Estimated by a model fitted to DFT

[ML-estimated HSE06] rutile GeO2, As_Ge-Nb_Ge pair: binding energy for all-neutral constituents = 1.26 eV
[ML-estimated HSE06] zinc-blende SiGe (F-43m), Be_Si-C_Si complex, an ordered alloy: binding energy for Be_Si(-2) + C_Si(0) → Be_Si–C_Si(-2) = -0.03 eV
[estimated HSE06] monoclinic ZrO2 (P21/c), B_Zr-Ba_Zr complex: binding energy in the neutral charge state = 2.14 eV
[ML-estimated HSE06] α-quartz SiO2 (P3221), Ca on the Si site paired with Cd on the Si site: pair binding energy at total charge -2 = 0.96 eV
[ML-HSE06] ZnTe (F-43m), vacancy-assisted Ta on Zn sites (with V_Zn) in charge state -2, zinc-blende: migration barrier = 1.58 eV
[estimated r2SCAN] CaF2, vacancy-assisted Sc on Ca sites (with V_Ca) in charge state -1, fluorite-type: migration barrier = 2.48 eV
[surrogate HSE06] h-BN (P63/mmc), Be on B's site next to Ge on B's site: fixed-charge binding energy for Be_B(-1) + Ge_B(-1) → Be_B–Ge_B(-2) = -0.38 eV
[ML-HSE06] germanium, nearest-neighbor pair of a H_i interstitial and Sr substituting for Ge: binding energy (positive if they attract) (Sr_Ge(-1) + H_i(+1) → Sr_Ge–H_i(0)) = 1.13 eV